# Learned estimates of DFT results for materials that may not exist

SbPt (space group Cm, no. 8) by ML-r²SCAN → net magnetic moment μ 0.00 μB/atom
Zn₄RbSb₄ (space group P4₂/nmc, no. 137) by ML-r2SCAN+rVV10 → net magnetic moment μ 0.00 μB/atom
MnFeBe2 (space group P4/mmm) by ML-r²SCAN → net magnetic moment μ 1.22 μB/atom
Pt₅Pd₅TaSc₄HfLa₄ (space group I4/mmm, no. 139) by ML-r²SCAN → net magnetic moment μ 0.00 μB/atom
Y₈Sr₁₅Li₈KSi₁₆ (space group P1, no. 1) by ML-r2SCAN+rVV10 → net magnetic moment μ 0.00 μB/atom
P₂O₃ (space group Cc, no. 9) by ML-HSE06+D3 → net magnetic moment μ 0.00 μB/atom
In₃LiSe₅ (space group C222₁, no. 20) by ML-r2SCAN+rVV10 → net magnetic moment μ 0.00 μB/atom
GdNi2P2 (space group I4/mmm) by ML-r²SCAN → net magnetic moment μ 0.00 μB/atom